Rough figures, taken from calculations and perturbed at random

Al2O3 (R-3c), Cu_i^+1, corundum by approximate HSE06 => migration barrier (within the (0 0 1) plane) 1.66 eV